ML-r2SCAN with HSE06 band edges predicts that the TaNi3–SiGe (110) interface (remark: this method failed a lab check) has an n-SBH of 0.65 eV.
ML-DFT-r2SCAN gives KCsTlAlF6 (space group P42/mmc) a high-frequency dielectric constant ε∞ (r2SCAN) of 2.42.
ML-DFT-r2SCAN gives Mn15Al4V3Zn8 (space group I-4m2) an αV/3 at 300 K of 14.9 10⁻⁶/K.
ML-DFT-r2SCAN gives NaCuSnTe2 (space group Pnma) a heat of formation of -0.45 eV per atom.
ML-r2SCAN with HSE06 band edges gives the LaPt5–Si (111) interface (remark: this method failed a lab check) an n-SBH of 0.68 eV.
ML-DFT-r2SCAN predicts that Fe2Ti3Ga6Al9 (space group R-3m) has a predicted Eg of 0.00 eV.
ML-r2SCAN+rVV10 predicts that monolayer WSi2N4 on Mo(110) has an unrelaxed work of separation W_sep of 0.88 J/m².
ML-DFT-HSE06 predicts that Mg vacancy in Mg3SnO (space group Pm-3m) (remark: further charges may be stable) has an acceptor ionization energy (0/-) of 0.00 eV.
ML-DFT-r2SCAN gives YPdSn (space group F-43m) a modulus of rigidity of 30.6 GPa.
ML-DFT-r2SCAN predicts that the (001) surface of Cs2RbK6P3 (space group Pmmn) (from the bulk band edges) has an ionisation energy of 1.72 eV.
ML-DFT-r2SCAN gives Ca2Sc(CO3)2F3 (space group Cc) a conduction-band effective mass of 15.2 m₀.
ML-DFT-r2SCAN gives Mg2Re4Si5 (space group Ibam) a modulus of rigidity of 102 GPa.
ML-DFT-r2SCAN predicts that YbGe5 (space group Pbcm) has a predicted Eg of 0.00 eV.
ML-DFT-r2SCAN gives CrCuNO (space group Pmc2_1) (remark: without LO-TO splitting) a top zone-centre optical mode of 782 cm^-1.
ML-DFT-r2SCAN predicts that an AgTi2Te4(111) slab (space group Fd-3m) has a workfunction of 4.28 eV.
ML-r2SCAN with HSE06 band edges predicts that ScGe on 4H-SiC(000-1) (remark: this method failed a lab check) has an n-SBH of 1.50 eV.
ML-r2SCAN+rVV10 gives 2L-ScCl3 (remark: this method failed a lab check) a work of adhesion (Wad) of 0.162 J/m².
ML-r2SCAN+rVV10 gives Zr–As–Te glass (17 at.% Zr, 55 at.% As and 28 at.% Te) (remark: a learned potential made the glass) a density (d) of 5.32 g/cm^3.
ML-r2SCAN+rVV10 with HSE06 band edges predicts that the AgGaTe2 (101)/Sr4P2O (101) interface has a VBO (AgGaTe2 relative to Sr4P2O) of -0.10 eV.
ML-DFT-r2SCAN gives the (10-10) surface of GeO2 (space group P3221) (from the bulk band edges) an ionisation energy of 9.64 eV.
ML-DFT-r2SCAN gives HfC on BeTe(110) an interfacial energy γ of 0.93 J/m².
ML-DFT-r2SCAN gives NaMgF3 (sodium magnesium trifluoride) (space group R-3) a predicted Eg of 7.69 eV.
ML-DFT-PBEsol predicts that Ta3In2W9C2N6 (space group R-3m) has a predicted Eg of 0.00 eV.
ML-DFT-HSE06 predicts that LaYBiTe (space group R3m) has a predicted Eg of 0.00 eV.